Machine-learning estimates, not calculations

crystal  space group  system  method  result
3C-SiC  F-43m  B substituting for C adjacent to one Na atom in an interstitial position  ML-predicted HSE06  association energy for B_C(0) + Na_i(+1) → B_C–Na_i(+1) 0.47 eV
monoclinic HfO2  -  Sr at a Hf site beside Ba substituting for Hf  ML-predicted HSE06  defect-pair binding energy for Ba_Hf(-2) + Sr_Hf(-2) → Ba_Hf–Sr_Hf(-4) -0.38 eV
α-Al2O3  -  complex of the Cr_i defect and interstitial Co at nearest-neighbour separation  estimated HSE06  binding energy (positive if they attract) (between neutral defects) 1.1 eV